Crystal & Space group & System & Functional & Remark & Result \\
\hline
KAg3(SeO3)2 & C2/m, #12 & - & ML-DFT (r2SCAN) & - & hole effective mass 2.10 mₑ \\
HfPd6Ag & P4_2/mmc, #131 & - & ML-DFT (r2SCAN) & - & estimated bandgap energy 0.00 eV \\
DyScS3 & Pnma, #62 & neutral missing Sc atom, Sc-rich & ML-r2SCAN+rVV10 & - & formation energy E_f 8.44 eV \\
GdNb3V2O10 & C2, #5 & - & ML-DFT (r2SCAN) & - & high-frequency dielectric constant ε_∞ 7.76 \\
AgCr2S4 & Fd-3m, #227 & Ag and Cr on each other's sites, charge: 0 & ML-r2SCAN+rVV10 & - & formation energy of a close antisite pair 1.45 eV \\
monolayer arsenene on Os(10-10) & - & - & ML-r2SCAN+rVV10 & - & work of adhesion W_adh for rigid separation 3.22 J/m2 \\
a-GaInTe (atomic ratio Ga:In:Te = 7:6:87) & - & - & ML-r2SCAN+rVV10 & a learned potential made the glass & formation energy -0.01 eV per atom \\
Pt2Ga3/AlGaN2(0001) stack & - & - & ML-r2SCAN with HSE06 band edges & this method failed a lab check & E_c − E_F at the interface 1.81 eV \\
Pd2ZrSi & Cmcm, #63 & - & ML-DFT (r2SCAN) & - & plasma frequency 3.79 eV \\
V2WO7 & P2_1/c, #14 & - & ML-r2SCAN+U & - & estimated bandgap energy 0.63 eV \\
Al2Ir5 & P4/mbm, #127 & (100) slab & an ML model of the study of adsorption in HSE06+D4 (starting from r2SCAN's structures) & - & HSE06-D4 adsorption energy of NH3 -1.33 eV \\
Li4YNiO6 & C2 & - & ML-hybrid DFT (HSE06) & - & estimated bandgap energy 2.16 eV \\